Estimated by a model fitted to DFT

| formula | functional | remark | result |
|---|---|---|---|
| P63/mcm Sc5Si3(10-10) on P63/mmc WSe2(0001) | ML-predicted r2SCAN+rVV10 | this method failed a lab check: work of separation | ideal work of separation (W_sep) 1.17 J/m² |
| Zr(0001) on Li3PO4(010) (lithiophosphate structure) | ML-predicted r2SCAN+rVV10 | this method failed a lab check: a work of adhesion's change between two substrates | separation work 0.95 J/m² |
| Hf3Ge2(111) [P4/mbm]/LaSn3(110) [Pm-3m] interface | ML-predicted r2SCAN+rVV10 | - | ideal work of separation (W_sep) 2.38 J/m² |
| LaSn3(111) [Pm-3m]/Sb(0001) [R-3m] interface | ML-predicted r2SCAN+rVV10 | - | ideal work of separation (W_sep) 0.69 J/m² |
| BiCuS2(001) [Pnma]/LaCuOSe(102) [P4/nmm] interface | ML-predicted r2SCAN+rVV10 | - | ideal work of separation (W_sep) 0.66 J/m² |
| Co2FeAl(110) [Fm-3m]/Sc2Se3(001) [Fddd] interface | ML-predicted r2SCAN+rVV10 | this method failed a lab check: work of separation | ideal work of separation (W_sep) 1.44 J/m² |
| LaPd3(111) [Pm-3m]/Mo(110) [Im-3m] interface | ML-predicted r2SCAN+rVV10 | - | ideal work of separation (W_sep) 3.38 J/m² |
| YSi2(001) [I4_1/amd]/BaTiO3(100) [P4mm] interface | ML-predicted r2SCAN+rVV10 | this method failed a lab check: work of separation | ideal work of separation (W_sep) 1.64 J/m² |